Machine-learning estimates, not calculations

surrogate HSE06 run on monoclinic HfO2, F_i-N_i complex (remark: shallow levels aren't counted) finished: transition level below conduction band (0/-2) = 2.73 eV
estimated HSE06 run on alpha-Al2O3 [R-3c], single Sr atom replacing Al in the first coordination shell of the In_Al substitutional defect (remark: shallow levels aren't counted) finished: charge transition level (+2/+1) below the conduction band minimum = 7.85 eV
estimated HSE06 run on monoclinic ZrO2 [P21/c], Nb on Zr's site next to interstitial Li (remark: shallow levels aren't counted) finished: energy of the +1/0 transition below the conduction band bottom = 1.09 eV